Output of a DFT surrogate for known or invented materials.

## Zn3GaRhO6 in R3m, No. 160
ML-r²SCAN results
r2SCAN Eg w/o SOC: 0.99 eV

## Ta5W2V5 in P21212, No. 18
ML-r²SCAN results
absorptive part of the interband relative permittivity at 1 eV: 46.3